Estimates, from a fitted model

For each compound: ML-estimated forbidden gap [eV]; ML-estimated Debye temperature [K]; ML-estimated bulk modulus [GPa]; ML-estimated hardness [GPa]; ML-estimated volume per atom [Å³]
LiGa₀.₈Al₀.₂Se₂, 3.28 263 42.8 2.35 23
FeSb₁.₉₇Ge₀.₀₃Te, 0.34 228 56 2.78 24
Cd₄Zr₀.₂Si₀.₈S₆Ni₀.₀₀₅, 2.67 232 48.0 2.32 23
Mg₀.₁₁Mn₀.₈₉GeN₂, 2.74 543 163 10.9 12.0
SrTe₄Cu₂Si, 1.29 199 39.8 2.33 28
Ag₂ReCr₂Cl₁₂, 1.65 175 21.7 1.65 23
Ta₂Ba₂Te₂O₁₁, 3.89 281 64 4.47 16.0
BaCuI₄O₁₂, 2.43 235 35.5 2.70 16.0